# Neural-network predictions for known or invented materials (not calculations)

the CdTe (001)–ZrGe2 interface was studied in ML-r²SCAN, where its interfacial energy γ equals 0.19 J/m². Within ML-r²SCAN, the AlSb (001)–WNi4 interface is found to have an interfacial energy γ of 0.43 J/m². the CdS (0001)–LaPt5 interface was studied in ML-r²SCAN, where its interfacial energy γ equals 0.16 J/m². the c-BN (110)–VSn2 interface was studied in ML-r²SCAN, where its interfacial energy γ equals 3.45 J/m². the AlGaN2 (10-10)–Ni3Sn4 interface was studied in ML-r²SCAN, where its interfacial energy γ equals 1.89 J/m². Within ML-r²SCAN, the ZnO (10-10)–Rh interface is found to have an interfacial energy γ of 2.13 J/m². the CdSe (0001)–ZrIr3 interface was studied in ML-r²SCAN, where its interfacial energy γ equals 0.64 J/m². Within ML-r²SCAN, the 6H-SiC (0001)–Pt3Te4 interface is found to have an interfacial energy γ of 0.77 J/m².